Surrogate-model predictions

## 4H-SiC (space group P63mc), Pd on Si's site next to interstitial H
ML-predicted HSE06 results
remark: shallow levels aren't counted
ε(0/-1) referenced to the valence band edge: 1.74 eV

## alpha-quartz SiO2 (space group P3221), Be_Si substitutional defect in the first coordination shell of Cd substituting for Si
surrogate HSE06 results
remark: shallow levels aren't counted
thermodynamic charge transition level (-1/-2) from the valence band: 3.29 eV

## α-Al2O3, interstitial Cu adjacent to substitutional S on the O site
ML-predicted HSE06 results
remark: shallow levels aren't counted
+5/+4 thermodynamic level (from VBM): 0.3 eV

## HfO2 (space group Pca21), C at a site normally held by O immediately neighbouring substitutional S on the O site
ML-HSE06 results
remark: shallow levels aren't counted
transition level above valence band (0/-2): 3.74 eV

## HfZrO4 (space group Pc), Cu on Hf's site next to Ga on Zr's site, an ordered alloy
estimated HSE06 results
remark: shallow levels aren't counted
ε(-2/-3) above the valence band maximum: 1.98 eV

## wurtzite AlN (space group P63mc), Ga_N-Hf_Al complex
ML-predicted HSE06 results
remark: shallow levels aren't counted
transition level for +1/0 relative to the VBM: 2.86 eV